Properties predicted by machine learning for materials that may not exist (not calculations)

| Compound | Functional | Interfacial energy σ [J/m2] |
|---|---|---|
| interface between NbAl3 and CdTe (001) | ML-DFT (r2SCAN) | 1.25 |
| interface between Y3Si5 and ZnO (10-10) | ML-DFT (r2SCAN) | -2.96 |
| interface between ZrNi3 and CdZnTe2 (001) | ML-DFT (r2SCAN) | 0.88 |
| Y2Au on 3C-SiC(110) | ML-DFT (r2SCAN) | 1.50 |
| PdGe on InGaAs2(001) | ML-DFT (r2SCAN) | 0.78 |
| interface between VSi2 and AlGaAs2 (110) | ML-DFT (r2SCAN) | 1.68 |
| interface between Ti3Au and β-Ga2O3 (100) | ML-DFT (r2SCAN) | -3.31 |
| interface between LaPb3 and BP (110) | ML-DFT (r2SCAN) | 1.07 |
| Zr3Au on AlP(001) | ML-DFT (r2SCAN) | -0.05 |
| La2Sn5 on H-terminated diamond(111) | ML-DFT (r2SCAN) | -0.47 |
| Ta2Ni on N-terminated diamond(001) | ML-DFT (r2SCAN) | 2.44 |
| TiIr3 on ZnSe(001) | ML-DFT (r2SCAN) | 1.03 |
| interface between LaC2 and GaAs (001) | ML-DFT (r2SCAN) | -0.48 |
| Sc3RuC4 on ZnTe(110) | ML-DFT (r2SCAN) | -0.11 |
| interface between Y3Si5 and 4H-SiC (000-1) | ML-DFT (r2SCAN) | 1.61 |
| HfGe2 on GaN(0001) | ML-DFT (r2SCAN) | 0.56 |
| interface between Ru2Si and GaN (0001) | ML-DFT (r2SCAN) | 1.90 |
| interface between CaGe and 4H-SiC (000-1) | ML-DFT (r2SCAN) | 1.77 |
| HfNi2Si2 on Si(110), with segregated Hf | ML-DFT (r2SCAN) | 0.75 |
| interface between Hf2Pd and ZnO (000-1) | ML-DFT (r2SCAN) | -4.55 |
| interface between La4Rh3 and In2AsP (001) | ML-DFT (r2SCAN) | -1.45 |
| interface between LaSi and c-BN (001) | ML-DFT (r2SCAN) | 3.00 |
| interface between Sc3In and AlN (0001) | ML-DFT (r2SCAN) | 0.50 |
| interface between PdTe and β-Ga2O3 (010) | ML-DFT (r2SCAN) | 1.56 |